ML-r2SCAN predicts that CrIr2Ag (P63/mmc, hexagonal) has a spin polarization P of the electric current of 11 %.